Surrogate-model predictions

Compound & Functional & Remark & Work of separation [J/m²] \\
\hline
Ir$_{2}$Si (010) deposited on TaN (10$\bar{1}$1) (P$\bar{6}$2m) & surrogate r²SCAN+rVV10 & - & 3.8 \\
TaSb$_{2}$ (10$\bar{1}$) deposited on SmRh (100) & surrogate r²SCAN+rVV10 & - & 2.65 \\
V$_{2}$C (110) deposited on GaF$_{3}$ (01$\bar{1}$2) & surrogate r²SCAN+rVV10 & this method failed a lab check: work of separation & 2.59 \\
Fm-3m LaMg3(100) on Pnna GeAsSe(001) & surrogate r²SCAN+rVV10 & this method failed a lab check: work of separation & 1.96 \\